All values below are estimates from a machine-learned model of what the named method would give, not calculations or measurements. Some random noise has been added.

The work of separation (relaxed separated slabs minus the joined interface, per unit area, with the impurity on its preferred side) for the Ni(111)/lithium niobate-type LiTaO3(11-20) boundary decorated with C at a dose of 6.2e14 cm^-2 (remark: this method failed a lab check: a work of adhesion's change between two substrates), according to estimated r2SCAN+rVV10, is 1.0 J/m².
If you need the work of separation for a film of Cu(001) on α-cristobalite-type SiO2(101) with 0.38 ML of P at the interface (remark: not checked against measurements), estimated r2SCAN gives about 0.1 J/m2.
Checked the estimated r2SCAN+rVV10 work of separation for W(110) deposited over 6.3e14 atoms/cm² of O on C-ended ζ-Fe2N-type W2C(110) (remark: this method has passed no lab check, and failed one on pairs that react) and got 2.0 J/m2.
With exchange and correlation described by estimated r2SCAN+rVV10, the work of separation for Pt3Sn(111) on S-ended 211 MAX-type Ti2SC(0001) with N at 6.1 atoms per nm² trapped beneath the film (remark: this method has passed no lab check, and failed one on pairs that react) is about 0.7 J/m2.
At the estimated r2SCAN level, the relaxed separation work for Fe(110) deposited over C at a dose of 4.5e14 cm^-2 on Co-ended CoSi(111) (FeSi structure) (remark: not checked against measurements) is 4.0 J/m2.
The estimated r2SCAN+rVV10 functional places the work of adhesion (energy per area to part the interface into relaxed surfaces, leaving the impurity where the energy is lower) for Cu(001) on TaN-ended ε-Fe2N-type Ta2N(-12-11) with C at an areal density of 10.8 nm^-2 between them (remark: this method has passed no lab check, and failed one on pairs that react) at about 1.73 J/m².
Evaluating the work of separation (relaxed separated slabs minus the joined interface, per unit area, with the impurity on its preferred side) for Ni(001) in contact with B-type pentoxide-type Nb2O5(110) across an interface containing B at 12.2 atoms per nm² (remark: this method failed a lab check: a work of adhesion's change between two substrates) with estimated r2SCAN+rVV10 gives 2.45 J/m2.
Estimated work of separation (relaxed, with the impurity staying on whichever surface gives the lower energy) for the Sn(100)/TiSi2(010) (C49 structure) junction incorporating F at an areal density of 13.3 nm^-2 (remark: this method has passed no lab check, and failed one on pairs that react) (estimated r2SCAN+rVV10): 0.59 J/m².
Note on the Ir(111)/MoB2(10-14) (rhombohedral MoB2 structure) boundary decorated with a sheet density of 7.1e14 H atoms per cm² (remark: not checked against measurements): relaxed separation work (lower of the values for leaving the impurity on the film or on the substrate) with estimated r2SCAN is about 2.1 J/m².
With estimated r2SCAN+rVV10, the relaxed separation work (lower of the values for leaving the impurity on the film or on the substrate) for an interface holding Cr impurities at 2.2e14 cm⁻² between Cu(111) and orthorhombic perovskite-type NaTaO3(010) (remark: this method failed a lab check: a work of adhesion's change between two substrates) is 1.4 J/m².
Based on estimated r2SCAN+rVV10, the relaxed work of separation (impurity left on the energetically preferred surface) for Cd(0001) on B-ended aluminium diboride-type ZrB2(0001) with 8.7e14 atoms/cm² of H where the two meet (remark: this method has passed no lab check, and failed one on pairs that react) is estimated at 0.7 J/m2.
The estimated r2SCAN+rVV10 value of the interfacial work of separation (both surfaces relaxed, impurity retained by the one that binds it more strongly) for the Ru(0001)/Nb2O5(111) (B-type pentoxide structure) interface after the addition of H at an areal density of 4.0 nm^-2 (remark: this method failed a lab check: a work of adhesion's change between two substrates) is 1.5 J/m2.
